Learned estimates of DFT results for possibly hypothetical materials (not calculations)

palladium manganese telluride (Pd3MnTe4) (space group P-43m, No. 215); ML-r²SCAN+rVV10; unscreened plasma energy of free electrons: 3.3 eV
Ba6Mg3Zn2Si12Pd13 (space group Pmm2); ML-r²SCAN; volume: 20 Å³ per atom
rubidium lithium iron chloride (Rb2LiFeCl6) (space group Fm-3m, No. 225); ML-r²SCAN+U shifted to the HSE06 gap; predicted onset above band gap: 0.22 eV
YAs contact to GaN(10-10); ML-r²SCAN with HSE06 band edges (remark: this method failed a lab check); hole barrier: 2.2 eV